Machine-learning estimates, not calculations

| crystal | symmetry | case | functional | remark | result |
|---|---|---|---|---|---|
| fluorite calcium fluoride | - | oxygen-phosphorus pair (O_F–P_Ca) | surrogate HSE06 | - | binding energy Eb (O_F (q = -1) + P_Ca (q = -3) ⇌ (O_F–P_Ca) (q = -4), > 0 is attractive) -0.55 eV |
| α-quartz silica | - | fluorine-oxygen pair (F_i–O_i) | ML-estimated HSE06 | shallow levels aren't counted | (−/3−) CTL above the VBM 5.3 eV |
| 4H-silicon carbide | - | interstitial tin diffusion, charge state +4 | ML-r²SCAN | - | migration barrier 3.47 eV |
| zircon-type ZrSiO4 | - | interstitial bismuth diffusion, charge state +1 | ML-estimated r²SCAN | - | migration barrier 0.45 eV |
| hexagonal boron nitride | - | rhenium-silicon pair (Re_B–Si_N) | estimated HSE06 | shallow levels aren't counted | (2+/+) CTL above the VBM 0.74 eV |
| diamond cubic silicon | Fd-3m | germanium-chlorine pair (Ge_Si–Cl_i) | ML-estimated HSE06 | shallow levels aren't counted | (+/0) CTL above the VBM 1.07 eV |
| monoclinic hafnium oxide | - | niobium-tantalum pair (Nb_Hf–Ta_Hf) | surrogate HSE06 | - | binding energy Eb (Fermi level at the host's own trapped hole's level, > 0 is attractive) -0.15 eV |
| beta-Ga2O3 | C2/m | Na on Ga's site next to O on Ga's site | ML-predicted HSE06 | shallow levels aren't counted | (+/0) CTL above the VBM 0.97 eV |
| bulk 2H-tungsten disulfide | - | interstitial tin diffusion, charge state +2 | ML-r²SCAN | - | migration barrier 1.44 eV |
| theta-alumina | - | carbon-vacancy pair (C_Al–V_Al) | ML-HSE06 | - | binding energy Eb (n-type limit, EF = Ec, > 0 is attractive) -1.01 eV |
| ZrO2 | P21/c | Ta migration by the interstitial mechanism, monoclinic, charge 0 | ML-predicted r²SCAN | - | migration barrier 2.7 eV |
| zinc-blende gallium phosphide | - | interstitial arsenic diffusion, charge state +1 | estimated HSE06 | - | migration barrier 0.77 eV |
| 2H-tungsten diselenide | - | rhenium-titanium pair (Re_W–Ti_W) | ML-HSE06 | - | binding energy Eb (Re_W (q = +1) + Ti_W (q = -1) ⇌ (Re_W–Ti_W) (q = 0), > 0 is attractive) 0.44 eV |
| diamond-cubic carbon | - | carbon-vacancy-assisted migration of carbon-site tellurium, charge state +2 | estimated r²SCAN | - | migration barrier 10.28 eV |
| ordered Hf0.5Zr0.5O2 | Pc | lanthanum-scandium pair (La_Zr–Sc_Hf), chemically ordered alloy | ML-HSE06 | - | binding energy Eb (La_Zr (q = +1) + Sc_Hf (q = 0) ⇌ (La_Zr–Sc_Hf) (q = +1), > 0 is attractive) 1.1 eV |
| bixbyite indium oxide | - | carbon-manganese pair (C_i–Mn_i) | ML-estimated HSE06 | shallow levels aren't counted | (3+/2+) CTL below the CBM 0.91 eV |